Calculated results with some random noise added

Within approximate r2SCAN, the +1 state of diffusing Co interstitials in wurtzite GaN (unpaired electrons: 2) is found to have an energy barrier for diffusion (excluding formation) (within the (0 0 1) plane) of 0.57 eV.

Within approximate HSE06, Ni_i carrying total charge 0 in LiTaO3 (rhombohedral) is found to have a migration enthalpy (within the (0 0 1) plane) of 0.49 eV.